Estimates for ideal, clean interfaces

1. Im-3m Li(100) on I4/mcm Cr5B3(001): ML-predicted r2SCAN+rVV10 work per unit area to separate the interface into two free surfaces 2.55 J m⁻²
2. YPt3(110) (Pm-3m) deposited on pentamolybdenum trisilicide (110) (I4/mcm): ML-predicted r2SCAN+rVV10 work per unit area to separate the interface into two free surfaces 4.43 J m⁻²
3. Ru7B3(10-10) (P63mc) deposited on cobalt(10-11) (P63/mmc): ML-predicted r2SCAN+rVV10 work per unit area to separate the interface into two free surfaces 4.71 J m⁻²
4. scandium nitride (100) (Fm-3m) deposited on silica(100) (P41212): ML-predicted r2SCAN+rVV10 work per unit area to separate the interface into two free surfaces 2.16 J m⁻²
5. Pnnm CuSe2(010) on Im-3m W(111): ML-predicted r2SCAN+rVV10 work per unit area to separate the interface into two free surfaces 3.61 J m⁻²
6. R-3m PdCoO2(01-12) on Im-3m Li(100): ML-predicted r2SCAN+rVV10 work per unit area to separate the interface into two free surfaces 2.55 J m⁻²
7. Ti2GaC(0001) (P63/mmc) deposited on tungsten monoboride (001) (I41/amd): ML-predicted r2SCAN+rVV10 work per unit area to separate the interface into two free surfaces 5.44 J m⁻²
8. carbon(110) (Fd-3m) deposited on magnesium iodide (0001) (P-3m1): ML-predicted r2SCAN+rVV10 work per unit area to separate the interface into two free surfaces 0.32 J m⁻²